| crystal | space group | system | theory | E_f [eV] |
|---|---|---|---|---|
| Sr12Y4AsP3Se12 | P-1, triclinic | neutral vacant selenium site, Se-rich growth conditions | ML-r2SCAN+rVV10 | 5.02 |